Estimates for ideal, clean interfaces

surrogate r2SCAN+rVV10 predicts that MgSe (100) on an InSb (110) substrate has a W_sep of 0.25 J/m2.

surrogate r2SCAN+rVV10 predicts that Sr(001) on ZrO2(100) (polar orthorhombic hafnia structure) (remark: this method failed a lab check: a work of adhesion's change between two substrates) has a W_sep of 1.39 J/m2.

surrogate r2SCAN+rVV10 gives Cu3Au (110) on a Bi4Ge3O12 (110) substrate (remark: this method failed a lab check: work of separation) a W_sep of 1.44 J/m2.

surrogate r2SCAN+rVV10 gives SrSn (010) on a Tb (10-11) substrate a W_sep of 1.17 J/m2.

surrogate r2SCAN+rVV10 gives KCl (110) on a BaZnOS (110) substrate a W_sep of 0.66 J/m2.

surrogate r2SCAN+rVV10 predicts that BaF2 (110) on a ScPdSb (110) substrate has a W_sep of 1.12 J/m2.

surrogate r2SCAN+rVV10 predicts that NaLuS2 (0001) on a CdBr2 (0001) substrate has a W_sep of 0.28 J/m2.

surrogate r2SCAN+rVV10 gives Re (10-11) on a CdF2 (111) substrate (remark: this method failed a lab check: work of separation) a W_sep of 1.31 J/m2.

surrogate r2SCAN+rVV10 predicts that NiAs (10-10) on a ZnTe (110) substrate (remark: this method failed a lab check: work of separation) has a W_sep of 0.52 J/m2.

surrogate r2SCAN+rVV10 gives BaZnOS (110) on a Pd3P2S8 (0001) substrate a W_sep of 0.26 J/m2.

surrogate r2SCAN+rVV10 predicts that Ni3Ge (110) on a Pt2B (10-10) substrate has a W_sep of 4.08 J/m2.

surrogate r2SCAN+rVV10 predicts that Sr3SiO (010) on a BaS3 (001) substrate has a W_sep of 1.74 J/m2.

surrogate r2SCAN+rVV10 predicts that Ta2Si (112) on a Cd (0001) substrate has a W_sep of 2.15 J/m2.

surrogate r2SCAN+rVV10 gives HfMo2 (111) on a TaBO4 (110) substrate (remark: this method failed a lab check: work of separation) a W_sep of 3.11 J/m2.

surrogate r2SCAN+rVV10 predicts that Ti2C (111) on a Cr2AlC (0001) substrate has a W_sep of 5.48 J/m2.

surrogate r2SCAN+rVV10 predicts that CoGa3 (111) on a hexagonal CdSe (0001)A substrate (remark: this method failed a lab check: work of separation) has a W_sep of 1.25 J/m2.

surrogate r2SCAN+rVV10 gives Fe3C (010) on a MgO2H2 (0001) substrate (remark: this method failed a lab check: work of separation) a W_sep of 0.49 J/m2.

surrogate r2SCAN+rVV10 gives PtSi (101) on a hexagonal CdSe (10-10) substrate (remark: this method failed a lab check: work of separation) a W_sep of 1 J/m2.

surrogate r2SCAN+rVV10 gives NiB (110) on a WSe2 (0001) substrate (remark: this method failed a lab check: work of separation) a W_sep of 0.95 J/m2.

surrogate r2SCAN+rVV10 gives CuCl (110) on an Y3TaO7 (100) substrate a W_sep of 0.36 J/m2.

surrogate r2SCAN+rVV10 predicts that TiSe (10-10) on a Cu2ZnSnS4 (001) substrate (remark: this method failed a lab check: work of separation) has a W_sep of 0.6 J/m2.

surrogate r2SCAN+rVV10 gives Fm-3m Ni(111) on Pm-3m YB6(111) a W_sep of 3.13 J/m2.

surrogate r2SCAN+rVV10 gives BaAg5 (11-21) on an Ag (111) substrate a W_sep of 1.78 J/m2.

surrogate r2SCAN+rVV10 gives TiAl (101) on a Mo5Si3 (101) substrate a W_sep of 4.04 J/m2.

surrogate r2SCAN+rVV10 predicts that Zr3Si (100) on a tetragonal BaTiO3 (100) substrate (remark: this method failed a lab check: work of separation) has a W_sep of 2.97 J/m2.

surrogate r2SCAN+rVV10 predicts that CuBr (110) on a Na2HgO2 (110) substrate has a W_sep of 0.38 J/m2.

surrogate r2SCAN+rVV10 gives Ag3Sn (100) on a SiC (111)B [F-43m] substrate (remark: this method failed a lab check: work of separation) a W_sep of 2.7 J/m2.

surrogate r2SCAN+rVV10 predicts that Pm-3m ScAl3(111) on P-6m2 NbN(10-10) has a W_sep of 2.36 J/m2.

surrogate r2SCAN+rVV10 predicts that ZrSi (010) on a K2Se3 (010) substrate (remark: this method failed a lab check: work of separation) has a W_sep of 1.5 J/m2.

surrogate r2SCAN+rVV10 gives FeRh (100) on an InGaAs2 (100) [zincblende (110)] substrate (remark: this method failed a lab check: work of separation) a W_sep of 2.33 J/m2.

surrogate r2SCAN+rVV10 gives ZrS3 (001) on a Ca2Al2O5 (010) substrate a W_sep of 0.38 J/m2.

surrogate r2SCAN+rVV10 gives TiSi2 (021) [Cmcm] on a GeSb2Te4 (0001) substrate (remark: this method failed a lab check: work of separation) a W_sep of 0.52 J/m2.